A fitted model's guesses (not first-principles results):

ML-HSE06 hybrid DFT run on RbCaBr₃(001) surface (Pnma, orthorhombic), from the bulk band edges finished: VBM depth below vacuum = 7.78 eV
ML-r2SCAN meta-GGA run on LiY(CO₃)₂(105) surface (I4̄2d, tetragonal), from the bulk band edges finished: VBM depth below vacuum = 7.42 eV
ML-HSE06 hybrid DFT run on Na₃Li₃Ho₂Br₆Cl₆(110) surface (Cc, monoclinic), from the bulk band edges (remark: 4f levels left out) finished: VBM depth below vacuum = 8.15 eV
ML-r2SCAN meta-GGA run on BaSr2(BO3)2 (P-1), (110) surface, from the bulk band edges finished: VBM depth below vacuum = 4.28 eV
ML-HSE06 hybrid DFT run on AlSb(110) surface (F4̄3m, cubic), from the bulk band edges finished: VBM depth below vacuum = 5.19 eV
ML-HSE06 hybrid DFT run on Na₄P₂O₅(100) surface (Pnna, orthorhombic), from the bulk band edges finished: VBM depth below vacuum = 4.81 eV
ML-HSE06 hybrid DFT run on Na2CdSnSe4 (R3m), (10-17) surface, from the bulk band edges finished: VBM depth below vacuum = 5.37 eV
ML-r²SCAN+U run on Ba₂LaWO₆(21̄0) surface (P1̄, triclinic), from the bulk band edges finished: VBM depth below vacuum = 3.18 eV
ML-r²SCAN+rVV10 run on AgHg₂AlTe₄(001) surface (I4̄2m, tetragonal), from the bulk band edges finished: VBM depth below vacuum = 5.07 eV
ML-r²SCAN+U run on NaPd(SO₄)F·2H₂O(100) surface (P2₁/m, monoclinic), from the bulk band edges finished: VBM depth below vacuum = 6.00 eV
ML-HSE06 hybrid DFT run on C₂H₁₀CaCl₄N₂(100) surface (P2₁/c, monoclinic), from the bulk band edges finished: VBM depth below vacuum = 7.92 eV
ML-r2SCAN meta-GGA run on CrTiO₅(100) surface (Pnma, orthorhombic), from the bulk band edges finished: VBM depth below vacuum = 8.42 eV